{"formula": "ordered CaGa₀.₅Al₀.₅", "sg": "P2₁/m, #11", "xc": "ML-r2SCAN", "bulk modulus under hydrostatic loading [GPa]": 37}
{"formula": "Bi₃Ra₄Ba₂O₂", "sg": "I4/mmm, #139", "xc": "ML-r2SCAN+rVV10", "bulk modulus under hydrostatic loading [GPa]": 33}